ML-DFT-r2SCAN gives the (510) surface of Fe3Zn7 (C2/m) a work function Φ of 4.59 eV.
ML-DFT-r2SCAN predicts that triclinic Ga4Sn12Y6As9(112) surface (P-1, #2) has a work function Φ of 4.21 eV.